Estimated by a model fitted to DFT

bulk 2H-MoS2, Ge on Mo's site next to Zn on Mo's site / ML-predicted HSE06 / binding energy (positive if they attract) (Ge_Mo(-1) + Zn_Mo(-1) → Ge_Mo–Zn_Mo(-2)): 0.22 eV
monoclinic HfO2, C occupying one Hf site and the F_O substitutional defect on neighbouring sites / ML-HSE06 / binding energy (positive if they attract) (between neutral defects): 2.18 eV